Ge3TeSe2 in P3m1, No. 156, point defect V_Te by ML-DD-RSH-CAM (remark: further charges may be stable) => acceptor level (−1/0) above Ev 0.11 eV
alpha-Al, dilute Si solute by ML-r²SCAN => solution energy relative to the elemental solute 0.66 eV
a-Ta2O5-Y2O3-SiO2-TiO2 (molar ratio 26.7:21.5:41.5:10.4) by ML-r²SCAN (remark: a learned potential made the glass) => per-atom formation energy -3.19 eV atom⁻¹
Ca2Hf3Ti3Se14 in C2/c, No. 15 by ML-HSE06 => estimated band gap 1.12 eV
ZrO2 in P21/c, No. 14, point defect V_O by ML-DD-RSH-CAM (remark: further charges may be stable) => donor level (0/+1) above Ev 4.93 eV
CaGa2O4 in C2/m, No. 12, (001) facet by ML-r²SCAN => surface formation energy 0.76 J/m^2
SiAs2Se5 in C2/m, No. 12, (001) facet, from the bulk band edges by ML-r²SCAN+rVV10 => ionization energy 5.31 eV
Ru2InSb5 in Pmn21 by ML-r²SCAN => enthalpy of formation -0.20 eV atom⁻¹